Estimated by a model fitted to DFT

With estimated r²SCAN+rVV10, we obtain for B2 TmTl(100) grown on orthorhombic Pd3S(001) an ideal work of separation (W_sep) of 4.08 J/m2.
With estimated r²SCAN+rVV10, we obtain for hexagonal Ti2GaC(0001) grown on cubic InP(111)B (remark: this method failed a lab check: work of separation) an ideal work of separation (W_sep) of 3.84 J/m2.
With estimated r²SCAN+rVV10, we obtain for TiSi2(010) [Cmcm] grown on zinc-blende BN(110) (remark: this method failed a lab check: work of separation) an ideal work of separation (W_sep) of 2.19 J/m2.
Calculations on orthorhombic CuTe(001) grown on tetragonal Pd4S(100) with estimated r²SCAN+rVV10 yield an ideal work of separation (W_sep) of 1.45 J/m2.
With estimated r²SCAN+rVV10, we obtain for body-centered cubic Mo(110) grown on hexagonal TiSe(10-10) an ideal work of separation (W_sep) of 2.68 J/m2.
With estimated r²SCAN+rVV10, we obtain for Cu3Au(111) on top of Ga2O3(100) (β-gallia structure) (remark: this method failed a lab check: a work of adhesion's change between two substrates) a separation work of 0.75 J/m2.
Calculations on cubic LuPd(110) grown on cubic Li2S(110) with estimated r²SCAN+rVV10 (remark: this method failed a lab check: work of separation) yield an ideal work of separation (W_sep) of 0.94 J/m2.
With estimated r²SCAN+rVV10, we obtain for orthorhombic perovskite SrNbO3(010) grown on cubic CaO(100) (remark: this method failed a lab check: work of separation) an ideal work of separation (W_sep) of 1.21 J/m2.
Calculations on Tl(0001) on top of PtSi(210) (MnP structure) with estimated r²SCAN+rVV10 (remark: this method has passed no lab check, and failed one on pairs that react) yield a separation work of 1.33 J/m2.
Calculations on hexagonal SrAg5(0001) grown on monoclinic Ta2O5(100) with estimated r²SCAN+rVV10 (remark: this method failed a lab check: work of separation) yield an ideal work of separation (W_sep) of 1.17 J/m2.
With estimated r²SCAN+rVV10, we obtain for orthorhombic NiSi(111) grown on tetragonal MnF2(101) (remark: this method failed a lab check: work of separation) an ideal work of separation (W_sep) of 0.9 J/m2.
With estimated r²SCAN+rVV10, we obtain for Cmcm ScGe(111) on Pnma HfSi(210) an ideal work of separation (W_sep) of 2.36 J/m2.
With estimated r²SCAN+rVV10, we obtain for C11b TaNi2(001) grown on rhombohedral RbLaSe2(0001) (remark: this method failed a lab check: work of separation) an ideal work of separation (W_sep) of 0.34 J/m2.
With estimated r²SCAN+rVV10, we obtain for B2 ThTe(100) grown on cubic GaAs(100) (remark: this method failed a lab check: work of separation) an ideal work of separation (W_sep) of 2.98 J/m2.
Calculations on face-centered cubic Au(111) grown on orthorhombic K2Se3(110) with estimated r²SCAN+rVV10 (remark: this method failed a lab check: work of separation) yield an ideal work of separation (W_sep) of 0.68 J/m2.
With estimated r²SCAN+rVV10, we obtain for K(110) on top of B2O3(01−11) (trigonal boria structure) (remark: this method failed a lab check: a work of adhesion's change between two substrates) a separation work of 0.53 J/m2.